ML-r2SCAN+U gives VClO4 (space group P21/c) a maximum on-site magnetic moment of 1.04 μ_B.

ML-r2SCAN+rVV10 predicts that FInO3Pt (space group P2_1/c) (300 K) has a median heat-carrier MFP of 67 nm.

ML-r2SCAN meta-GGA gives TiMgSi (space group Pnma) a highest phonon frequency ω_max of 414 cm-1.

ML-r2SCAN+rVV10 with HSE06 band edges predicts that P63/mmc V2GaC(0001) on P-1 In4Sn3O12(001) (remark: this method failed a lab check) has a p-type barrier height of 3.39 eV.

ML-r2SCAN meta-GGA gives SrPd2OSn (space group P4/nmm) a cell volume per atom of 18.9 Å^3/atom.

ML-r2SCAN meta-GGA gives Sc3Ti21Sb8N8 (space group R-3) an ω_p,max of 2.61 eV.

ML-r2SCAN, against HSE06's band edges predicts that sulfur at an interstitial site in InLa3O6 (space group R-3) has an energy separation between the deepest defect level and the nearest band edge of 2.10 eV.

ML-r2SCAN meta-GGA predicts that F6KNaSe (space group P312) has a valence-band hole effective mass within the ab plane of 18.5 m_e.

ML-r2SCAN meta-GGA gives Fe4Pt2TaZr (space group Cmmm) a second-order elastic constant C33 of 272 GPa.

ML-r2SCAN+U predicts that Al2AsNiO6 (space group P1) has a molecular-field ordering temperature of 20.1 K.

ML-r2SCAN+rVV10 with HSE06 band edges gives TiW(111) [Fd-3m] [bcc (111)] on top of Si2N2O(110) [Cmc2_1] (remark: this method failed a lab check) a p-type barrier height of 3.41 eV.

ML-r2SCAN+rVV10 with HSE06 band edges predicts that IrO2(100) [P4_2/mnm] on top of Ca3AsN(110) [Pnma] (remark: this method failed a lab check) has a p-type barrier height of 0.00 eV.